Surrogate-model predictions for possibly hypothetical materials (not calculations)

GdAs3O6 (space group P6322, no. 182) by ML-HSE06, on the structure from r²SCAN => electronic permittivity in HSE06 3.5
Mg30CoMnO32 (space group P4/mmm) by ML-r²SCAN+U and HSE06 => electronic permittivity 3.0
Ba2CaGa2P4 (space group P212121) by ML-r²SCAN and r²SCAN+rVV10 => electronic permittivity 9
Sr2DyVO6 (space group P-1, no. 2) by ML-r2SCAN => electronic permittivity 4.6
Ca2MgSnO5 (space group Cmc21, no. 36) by ML-HSE06 => electronic permittivity 3.4
ScIn(BO3)2 (space group R-3, no. 148) by ML-r²SCANh => electronic permittivity 3.4
PbCrO4 (space group I41/amd, no. 141) by ML-r2SCAN => electronic permittivity by r2SCAN 4.9
ScTaZn2HgO7 (space group Cc) by ML-r2SCAN => electronic permittivity 4.9
ThV5PPb2O16 (space group Cmcm, no. 63) by ML-r²SCAN+U and HSE06 => electronic permittivity 4.2
Rb2LiAgO2 (space group I4/mmm, no. 139) by ML-r2SCAN => electronic permittivity 3.3
Sr2Y6W2O17 (space group R-3m, no. 166) by ML-r2SCAN => electronic permittivity 4.3
IrAuSi3P4 (space group P1, no. 1) by ML-r2SCAN => electronic permittivity by r2SCAN 16
AcNbAl12O21 (space group C2/m, no. 12) by ML-r2SCAN => electronic permittivity 3.4
Li2Hf2MgBiN13 (space group C2221, no. 20) by ML-HSE06 => electronic permittivity 5.5
KSr3Si3SnPO14 (space group Pna21, no. 33) by ML-r2SCAN => electronic permittivity by r2SCAN 2.7
Ba4Na3UAl6Zn3N13 (space group P-1, no. 2) by ML-HSE06 => electronic permittivity 5.5
PaTaCo2O6 (space group Cm, no. 8) by ML-r²SCANh => electronic permittivity 5.9
NaHg2GaF8 (space group P21, no. 4) by ML-r2SCAN => electronic permittivity by r2SCAN 2.7
TlAlZnSe4 (space group P21/c, no. 14) by ML-r2SCAN => electronic permittivity 6.9
SrCd3Si4P8 (space group Cc) by ML-HSEsol => electronic permittivity 9
TmWO4Cl (space group C2/m) by ML-r2SCAN => electronic permittivity 3.3
MgZnAl2SiTe3 (space group Pc, no. 7) by ML-r2SCAN => electronic permittivity by r2SCAN 7.9
CsTmCoS3 (space group Cmcm, no. 63) by ML-HSE06 => electronic permittivity 4.8
KGa2TiSbO8 (space group P42/m, no. 84) by ML-HSE06 => electronic permittivity 3.5